Estimates from a network trained on simulations for known or invented materials

We ran ML-r²SCAN on AuB2Ba4In4Ir3 (space group Cmc21, orthorhombic) and found that its plasma frequency is 2.4 eV. We ran ML-r²SCAN on Ag2Al2Cu5La4Sn8 (space group Pmma, orthorhombic) and found that its plasma frequency is 3.0 eV. When Au12Ca3Zn (space group P4/mmm, tetragonal) is calculated with ML-r²SCAN, the plasma frequency is 5.6 eV. When HgPt4Yb (space group F-43m, cubic) is calculated with ML-r²SCAN, the plasma frequency is 3.8 eV. We ran ML-r²SCAN+rVV10 on Ge6S3Se2Te (space group C2/m, monoclinic) and found that its plasma frequency is 1.0 eV. We ran ML-r²SCAN on TiNi4Al5 (space group P4/mmm) and found that its plasma frequency is 4.6 eV. When Pd4Au3Ga2 (space group C2/m) is calculated with ML-r²SCAN, the plasma frequency is 6.0 eV. When Ge4InSc2Zn3 (space group P-4m2, tetragonal) is calculated with ML-r²SCAN, the plasma frequency is 4.3 eV. When Hf3Ir2CuZnAl2 (space group Amm2) is calculated with ML-r²SCAN, the plasma frequency is 3.5 eV. When Fe11Hf2NbV6Zn4 (space group P31m, trigonal) is calculated with ML-r²SCAN, the plasma frequency is 2.1 eV. When NbPd3S3Se5 (space group I4, tetragonal) is calculated with ML-r²SCAN, the plasma frequency is 2.4 eV. We ran ML-r²SCAN on La2RhSn3Zn3 (space group P-1, triclinic) and found that its plasma frequency is 3.0 eV. When Os3ReV12 (space group Cm, monoclinic) is calculated with ML-r²SCAN, the plasma frequency is 4.6 eV. When AlCu2Sr2Zn (space group Ibam, orthorhombic) is calculated with ML-r²SCAN, the plasma frequency is 4.1 eV. When Al3Ga6O (space group Cmc21, orthorhombic) is calculated with ML-r²SCAN, the plasma frequency is 4.5 eV. When Sr2AgCuP2 (space group P-6m2) is calculated with ML-r²SCAN, the plasma frequency is 0.7 eV.